Estimated by a model fitted to DFT

{"compound": "β-Si3N4", "system": "extra C atom between lattice sites in the first coordination shell of O on the N sublattice", "method": "ML-HSE06", "remark": "shallow levels aren't counted", "-1/-3 thermodynamic level (from VBM) [eV]": 5.47}
{"compound": "rutile GeO2", "system": "Na-on-Ge substitution paired with Si on the Ge sublattice at nearest-neighbour distance", "method": "ML-estimated HSE06", "remark": "shallow levels aren't counted", "(-2/-3) level measured from the valence band maximum [eV]": 1.84}
{"compound": "MgO", "space_group": "Fm-3m", "system": "Mn_Mg substitution next to Sc on the Mg site", "method": "ML-predicted HSE06", "reaction energy gain for Mn_Mg(-1) + Sc_Mg(+1) → Mn_Mg–Sc_Mg(0) [eV]": 0.78}
{"compound": "CuAu-I ordered InGaAs2", "space_group": "P-4m2", "system": "Ba_In-La_Ga complex, an ordered alloy", "method": "ML-estimated HSE06", "binding energy with the Fermi level at mid-gap [eV]": -0.1}
{"compound": "hafnon, HfSiO4", "system": "complex of substitutional F on the O sublattice and P at a Si site", "method": "estimated HSE06", "remark": "shallow levels aren't counted", "-2/-4 thermodynamic level (from VBM) [eV]": 6.45}
{"compound": "sapphire (Al2O3)", "system": "complex of Br on the O site and a Li interstitial", "method": "surrogate HSE06", "binding energy with pair and constituents neutral [eV]": 2.19}
{"compound": "orthorhombic YF3", "system": "-1 state of interstitial N", "method": "ML-r2SCAN", "migration enthalpy [eV]": 0.85}
{"compound": "monoclinic HfO2", "system": "Cu on Hf's site next to Sr on Hf's site", "method": "estimated HSE06", "remark": "shallow levels aren't counted", "energy of the +1/0 transition above the valence band top [eV]": 0.35}
{"compound": "4H-SiC", "system": "nearest-neighbor pair of a P atom occupying a Si site and Bi in place of one C atom", "method": "ML-HSE06", "pair binding energy for a Fermi level at mid-gap [eV]": -0.12}
{"compound": "wurtzite GaN", "space_group": "P63mc", "system": "V_N-Ni_i pair", "method": "ML-estimated HSE06", "remark": "shallow levels aren't counted", "location of ε(0/-1) above the valence band edge [eV]": 3.03}
{"compound": "zinc-blende ZnTe", "system": "substitutional C on the Te sublattice paired with a F interstitial", "method": "ML-predicted HSE06", "remark": "shallow levels aren't counted", "transition level below conduction band (-1/-2) [eV]": 1.11}
{"compound": "diamond", "system": "O on C's site next to interstitial Ni", "method": "ML-estimated HSE06", "binding energy (positive if they attract) (O_C(+1) + Ni_i(+1) → O_C–Ni_i(+2)) [eV]": 0.5}
{"compound": "α-quartz SiO2", "system": "I_O–V_O pair carrying total charge -1", "method": "estimated HSE06", "activation energy for migration [eV]": 4.87}
{"compound": "bulk hexagonal BN", "system": "Fe-on-B substitution as a nearest neighbour of the C_B substitutional defect", "method": "estimated HSE06", "stabilization energy of the pair in C_B(0) + Fe_B(-1) → C_B–Fe_B(-1) [eV]": 0.6}
{"compound": "β-Ga2O3", "system": "Ga replacing an O atom next to an extra, interstitial Cu atom", "method": "ML-predicted HSE06", "remark": "shallow levels aren't counted", "location of ε(+2/+1) above the valence band edge [eV]": 2.68}
{"compound": "ZnSe", "system": "C_Zn bound to a nearest-neighbour Zn vacancy in the -2 charge state, zinc-blende", "method": "surrogate r2SCAN", "migration barrier [eV]": 2.38}
{"compound": "A-type La2O3", "system": "vacant La site beside a Na_La substitution", "method": "ML-HSE06", "binding energy of the -1 complex [eV]": 1.09}
{"compound": "cubic BAs", "space_group": "F-43m", "system": "1NN complex of Si at a site normally held by B with a single Mn atom replacing B", "method": "estimated HSE06", "binding energy of the +1 complex [eV]": 0.07}
{"compound": "GaSb", "space_group": "F-43m", "system": "vacancy-mediated Hf diffusion, zinc-blende, on Ga's site, paired with a vacancy of Ga, charge +1", "method": "ML-r2SCAN", "migration enthalpy [eV]": 1.91}
{"compound": "wurtzite ZnO", "system": "N_O-V_O pair in charge state -1", "method": "estimated r2SCAN", "migration barrier [eV]": 2.69}
{"compound": "ZrO2", "system": "+4 state of Ru_int, tetragonal", "method": "ML-predicted r2SCAN", "migration energy [eV]": 2.73}
{"compound": "Hf0.5Zr0.5O2 in hafnia's polar orthorhombic form, with Hf and Zr in alternate (001) planes", "system": "nearest-neighbour pair of one La atom in place of a host Zr atom and Sc at a site normally held by Hf", "method": "ML-HSE06", "remark": "shallow levels aren't counted", "0/-2 transition level relative to the CBM (downward) [eV]": 4.32}
{"compound": "diamond cubic Si", "space_group": "Fd-3m", "system": "substitutional Ru on the Si site next to the N_i defect", "method": "ML-estimated HSE06", "remark": "shallow levels aren't counted", "ε(0/-1) above the valence band maximum [eV]": 1.05}
{"compound": "bixbyite Y2O3", "system": "Al in place of one Y atom paired with substitutional Sr on the Y sublattice", "method": "surrogate HSE06", "binding energy (attraction positive) for Al_Y(0) + Sr_Y(-1) → Al_Y–Sr_Y(-1) [eV]": 0.29}
{"compound": "zinc-blende SiGe", "space_group": "F-43m", "system": "complex of F at an interstitial site and the Mn interstitial at nearest-neighbour separation, an ordered alloy", "method": "ML-HSE06", "fixed-charge binding energy (q = +1) [eV]": 1.03}
{"compound": "cubic InP", "space_group": "F-43m", "system": "1NN complex of As at a site normally held by In with B on the In sublattice", "method": "ML-HSE06", "binding energy (positive if they attract) (between neutral defects) [eV]": 0.13}
{"compound": "zinc-blende GaAs", "system": "C on As's site next to Ga on As's site", "method": "surrogate HSE06", "pair binding energy (C_As(-1) + Ga_As(0) → C_As–Ga_As(-1)) [eV]": 0.24}
{"compound": "bulk 2H-WS2", "system": "B on W's site next to Sn on W's site", "method": "surrogate HSE06", "binding energy of the complex formed via B_W(-1) + Sn_W(-1) → B_W–Sn_W(-2) [eV]": 0.22}
{"compound": "crystalline InGaZnO4, with Ga and Zn ordered in rows", "system": "Sr atom occupying a Ga site paired with a W atom occupying a Zn site", "method": "ML-predicted HSE06", "binding energy when E_F lies at mid-gap [eV]": 1.26}
{"compound": "ceria (CeO2)", "space_group": "Fm-3m", "system": "N substituting for O and the F interstitial on neighbouring sites", "method": "ML-HSE06", "complex binding energy for total charge +2 [eV]": 1.36}
{"compound": "CdTe", "space_group": "F-43m", "system": "S on Te moving with a neighbouring V_Te, q = +2, zinc-blende", "method": "ML-r2SCAN", "hopping barrier for long-range diffusion [eV]": 1.12}
{"compound": "In2O3", "space_group": "Ia-3", "system": "Fe_i in the +4 charge state, bixbyite", "method": "ML-predicted r2SCAN", "diffusion barrier [eV]": 1.24}